| Crystal | Functional | Remark | Electron injection barrier [eV] |
|---|---|---|---|
| InAlP2 (110) covered by YB2 | ML-r2SCAN with HSE06 band edges | this method failed a lab check | 1.01 |
| BP (001) covered by AuCu | ML-r2SCAN with HSE06 band edges | this method failed a lab check | 1.16 |
| Ru2Si on InAlAs2(001) | ML-r2SCAN with HSE06 band edges | this method failed a lab check | 0.57 |
| GaAs (100) covered by YC2 | ML-r2SCAN with HSE06 band edges | this method failed a lab check | 0.41 |
| diamond (100) covered by Mg | ML-r2SCAN with HSE06 band edges | this method failed a lab check | 4.47 |
| AlGaN2 (10-10) covered by ZrGa2 | ML-r2SCAN with HSE06 band edges | this method failed a lab check | 1.54 |
| ErH2 on SiGe(110) | ML-r2SCAN with HSE06 band edges | this method failed a lab check; 4f levels left out | 0.58 |
| AlN (000-1) covered by MgIn | ML-r2SCAN with HSE06 band edges | this method failed a lab check | 1.83 |
| RuGa on ZnO(10-10) | ML-r2SCAN with HSE06 band edges | this method failed a lab check | -0.02 |
| AlN (000-1) covered by PdZn | ML-r2SCAN with HSE06 band edges | this method failed a lab check | 3.49 |
| 4H-SiC (0001) covered by LaTe | ML-r2SCAN with HSE06 band edges | this method failed a lab check | 0.88 |
| ScAl3 on Si(111) | ML-r2SCAN with HSE06 band edges | this method failed a lab check | 0.36 |
| GaN (0001) covered by La3Sn7 | ML-r2SCAN with HSE06 band edges | this method failed a lab check | 0.90 |
| F-terminated diamond (100) covered by CuAl | ML-r2SCAN with HSE06 band edges | this method failed a lab check | 1.11 |
| 3C-SiC (100) covered by Y3Si5 | ML-r2SCAN with HSE06 band edges | this method failed a lab check | 0.22 |
| SiGe (100) covered by Sc3CoC4 | ML-r2SCAN with HSE06 band edges | this method failed a lab check | 0.42 |
| InGaAs2 (001) covered by VSn2 | ML-r2SCAN with HSE06 band edges | this method failed a lab check | 0.02 |
| 6H-SiC (000-1) covered by ScRh | ML-r2SCAN with HSE06 band edges | this method failed a lab check | 1.58 |
| InAs (100) covered by NbRh | ML-r2SCAN with HSE06 band edges | this method failed a lab check | -0.35 |
| AlGaN2 (10-10) covered by LaZn | ML-r2SCAN with HSE06 band edges | this method failed a lab check | 1.87 |
| CdSe (000-1) covered by Ni4B3 | ML-r2SCAN with HSE06 band edges | this method failed a lab check | 0.06 |
| Si (110) covered by TiTe, with segregated In | ML-r2SCAN with HSE06 band edges | this method failed a lab check | 0.42 |
| Zr3Au on CdTe(001) | ML-r2SCAN with HSE06 band edges | this method failed a lab check | 0.31 |
| MoIr3 on GaP(001) | ML-r2SCAN with HSE06 band edges | this method failed a lab check | 1.11 |
| AlP (001) covered by Ta2Si | ML-r2SCAN with HSE06 band edges | this method failed a lab check | 0.58 |
| AlN (000-1) covered by ZrCo2 | ML-r2SCAN with HSE06 band edges | this method failed a lab check | 1.92 |
| N-terminated diamond (111) covered by Y2Au | ML-r2SCAN with HSE06 band edges | this method failed a lab check | 1.48 |
| SiGe (110) covered by Rh2Si | ML-r2SCAN with HSE06 band edges | this method failed a lab check | 0.72 |
| Ge (110) covered by VPt | ML-r2SCAN with HSE06 band edges | this method failed a lab check | 0.61 |
| O-terminated diamond (110) covered by Sb | ML-r2SCAN with HSE06 band edges | this method failed a lab check | 3.55 |
| Ge (100) covered by CoSn2 | ML-r2SCAN with HSE06 band edges | this method failed a lab check | 0.66 |
| Nb3Te on Si(111), with segregated In | ML-r2SCAN with HSE06 band edges | this method failed a lab check | 0.45 |